Machine-learning estimates, not calculations

surrogate r2SCAN+rVV10 predicts that tetragonal ZnP2(001) covered by cubic Nb3Pt(110) (remark: this method failed a lab check: work of separation) has a work of separation of 2.4 J/m².
surrogate r2SCAN+rVV10 gives cubic K2PtCl6(100) covered by hexagonal Hf2S(10-12) (remark: this method failed a lab check: work of separation) a work of separation of 1.8 J/m².
surrogate r2SCAN+rVV10 predicts that Pm-3m Ti3AlC(100) on Fd-3m NdMg2(100) has a work of separation of 2.4 J/m².
surrogate r2SCAN+rVV10 predicts that rhombohedral RbSmS2(0001) covered by tetragonal InBi(001) (remark: this method failed a lab check: work of separation) has a work of separation of 0.2 J/m².
surrogate r2SCAN+rVV10 gives trigonal Te(10-10) covered by monoclinic NbSb2(20-1) (remark: this method failed a lab check: work of separation) a work of separation of 0.7 J/m².
surrogate r2SCAN+rVV10 gives Imma BaAg2(011) on R-3m PtCoO2(11-20) a work of separation of 2 J/m².
surrogate r2SCAN+rVV10 predicts that Fd-3m TiW(100) [bcc (100)] on P42/mnm CoGa3(100) has a work of separation of 4 J/m².
surrogate r2SCAN+rVV10 gives P21/c XeF4(10-2) on Fm-3m BaO(100) a work of separation of 1 J/m².
surrogate r2SCAN+rVV10 predicts that rhombohedral Sb2Te2Se(0001) covered by GaSe(0001) (P63/mmc) has a work of separation of 0.2 J/m².
surrogate r2SCAN+rVV10 predicts that Fd-3m LuIr2(111) on P-3m1 Pd3P2S8(0001) (remark: this method failed a lab check: work of separation) has a work of separation of 1.7 J/m².
surrogate r2SCAN+rVV10 predicts that SnSe(100) (Pnma) covered by hexagonal Zr5Al3C(0001) (remark: this method failed a lab check: work of separation) has a work of separation of 1.9 J/m².
surrogate r2SCAN+rVV10 gives tetragonal CoGa3(111) covered by tetragonal Zr2Ni(110) a work of separation of 3.6 J/m².
surrogate r2SCAN+rVV10 gives I4/mcm Fe2B(101) on Fm-3m ErAs(100) a work of separation of 2.2 J/m².
surrogate r2SCAN+rVV10 gives rhombohedral LaAlO3(10-14) covered by cubic TiPtSn(110) a work of separation of 1.8 J/m².
surrogate r2SCAN+rVV10 gives Sr(001) on top of MgB-terminated MgB2(10−14) (aluminium diboride structure) (remark: this method has passed no lab check, and failed one on pairs that react) a work of separation of 1.6 J/m².
surrogate r2SCAN+rVV10 gives Cmcm ZrGe2(010) on Pm-3m HfIr3(110) a work of separation of 5.2 J/m².
surrogate r2SCAN+rVV10 gives NaCl-type InTe(110) covered by cubic YSe(100) a work of separation of 1 J/m².
surrogate r2SCAN+rVV10 gives P3121 AlAsO4(10-12) on R-3c Al2O3(01-12) a work of separation of 1.4 J/m².
surrogate r2SCAN+rVV10 gives tetragonal ZnSnP2(110) covered by fcc Cu(110) (remark: this method failed a lab check: work of separation) a work of separation of 2 J/m².
surrogate r2SCAN+rVV10 predicts that cubic SrZrO3(100) covered by tetragonal MnIr(110) (remark: this method failed a lab check: work of separation) has a work of separation of 1.7 J/m².
surrogate r2SCAN+rVV10 gives orthorhombic PtF4(110) covered by monoclinic TaSb2(001) (remark: this method failed a lab check: work of separation) a work of separation of 4.3 J/m².
surrogate r2SCAN+rVV10 gives tetragonal Ba2PbO4(110) covered by MAX-phase Ti2GaN(10-10) (remark: this method failed a lab check: work of separation) a work of separation of 2.3 J/m².
surrogate r2SCAN+rVV10 gives trigonal CaI2(0001) covered by trigonal V6C5(0001) (remark: this method failed a lab check: work of separation) a work of separation of 0.3 J/m².
surrogate r2SCAN+rVV10 gives body-centered cubic Mo(110) covered by cubic YIr2(100) a work of separation of 4.5 J/m².